Output of a DFT surrogate:

formula & space group & functional & remark & result \\
\hline
TaSr2N3 & C2/c & ML-r2SCAN+rVV10 & - & shear modulus 41 GPa \\
dimagnesium cobalt pentahydride (Mg2CoH5) & R3m & ML-r²SCAN & - & static permittivity 18 \\
RhNiCu2Co2S8 & P-42m & ML-r²SCAN & - & plasma frequency 2.2 eV \\
a-Sc0.65La0.35O1.072N0.285 & - & ML-r²SCAN & a learned potential made the glass & formation energy -2.9 eV/atom \\